These calculated values have been blurred a little, so none is exact

approximate HSE06 predicts that the Sn_Hf-N_i complex in m-HfO2 (remark: Sn_Hf–N_i(+5) may not be converged; N_i can rearrange into a lower defect) has a pair binding energy (Sn_Hf(+1) + N_i(+3) + h⁺ → Sn_Hf–N_i(+5)) of 0.75 eV.